crystal; space group; theory; ΔH_f [eV atom⁻¹]
Rb3Pu4S12; C2/c, No. 15; ML-r2SCAN meta-GGA; -1.56
germanium monosulfide; P-42_1m, No. 113; ML-r2SCAN meta-GGA; -0.21